Machine-learning estimates, not calculations

[ML-r2SCAN+rVV10] P63/mmc Co(0001) on Im-3m Na(100): ideal work of separation = 1.33 J/m^2
[ML-r2SCAN+rVV10] indium monotelluride (111) (Fm-3m) covered by vanadium monoboride (010) (Cmcm): ideal work of separation = 2.48 J/m^2
[ML-r2SCAN+rVV10] SrMg2As2 (10-11) (P-3m1) covered by lanthanum monoselenide (100) (Fm-3m) (remark: this method failed a lab check: work of separation): ideal work of separation = 0.96 J/m^2
[ML-r2SCAN+rVV10] HfW2 (100) (Fd-3m) covered by zirconium dodecaboride (110) (Fm-3m): ideal work of separation = 5.37 J/m^2
[ML-r2SCAN+rVV10] Pnma AlO2H(100) on P63mc BeO(11-20): ideal work of separation = 0.46 J/m^2
[ML-r2SCAN+rVV10] osmium (0001)/nickel disilicide (110) interface (remark: this method has passed no lab check, and failed one on pairs that react): ideal work of separation = 4.23 J/m^2
[ML-r2SCAN+rVV10] nickel antimonide (10-11) (P63/mmc) covered by zirconium trialuminide (001) (I4/mmm): ideal work of separation = 3.35 J/m^2
[ML-r2SCAN+rVV10] V3Ge (100) (Pm-3n) covered by SmRh (110) (Pm-3m): ideal work of separation = 3.29 J/m^2
[ML-r2SCAN+rVV10] Pnma Nb2C(100) on Pmn21 Cu2CdSiS4(010) (remark: this method failed a lab check: work of separation): ideal work of separation = 2.16 J/m^2
[ML-r2SCAN+rVV10] dysprosium oxytelluride (101) (I4/mmm) covered by tin monosulfide (100) (Pnma): ideal work of separation = 0.54 J/m^2
[ML-r2SCAN+rVV10] silver subfluoride (01-11) (P-3m1) covered by ThRh3 (100) (Pm-3m): ideal work of separation = 2.27 J/m^2
[ML-r2SCAN+rVV10] P-421c Pd4Se(001) on Pmc21 AlGaN2(100) [wurtzite (11-20)] (remark: this method failed a lab check: work of separation): ideal work of separation = 2.61 J/m^2
[ML-r2SCAN+rVV10] yttrium disilicide (11-20) (P6/mmm) covered by platinum silicide (100) (Pnma): ideal work of separation = 2.11 J/m^2
[ML-r2SCAN+rVV10] strontium molybdate (112) (I41/a) covered by Pt3Te4 (0001) (R-3m) (remark: this method failed a lab check: work of separation): ideal work of separation = 0.34 J/m^2
[ML-r2SCAN+rVV10] aluminum arsenide (100) (F-43m) covered by gallium arsenide (100) (F-43m): ideal work of separation = 2.37 J/m^2
[ML-r2SCAN+rVV10] antimony selenide (101) (Pnma) covered by lanthanum copper oxyselenide (100) (P4/nmm): ideal work of separation = 0.55 J/m^2
[ML-r2SCAN+rVV10] potassium hexachloropalladate(IV) (111) (Fm-3m) covered by platinum ditelluride (0001) (P-3m1) (remark: this method failed a lab check: work of separation): ideal work of separation = 0.36 J/m^2
[ML-r2SCAN+rVV10] Sb2Te2Se (0001) (R-3m) covered by hafnium oxide (001) (P42/nmc): ideal work of separation = 0.33 J/m^2
[ML-r2SCAN+rVV10] P63/mmc Pt2B(0001) on P6/mmm LaCu2(0001): ideal work of separation = 3.19 J/m^2
[ML-r2SCAN+rVV10] Y4C5 (010) (Pbam) covered by Nb3Au (111) (Pm-3n): ideal work of separation = 3.92 J/m^2
[ML-r2SCAN+rVV10] calcium pyroniobate (110) (Fd-3m) covered by LiC (011) (Immm): ideal work of separation = 0.8 J/m^2
[ML-r2SCAN+rVV10] beryllium selenide (100) (F-43m) covered by lutetium monosulfide (100) (Fm-3m) (remark: this method failed a lab check: work of separation): ideal work of separation = 1.17 J/m^2
[ML-r2SCAN+rVV10] vanadium monoboride (010) (Cmcm) covered by cobalt (111) (Fm-3m): ideal work of separation = 6.09 J/m^2
[ML-r2SCAN+rVV10] dinickel boride (101) (I4/mcm) covered by yttrium disilicide (001) (I41/amd): ideal work of separation = 4.22 J/m^2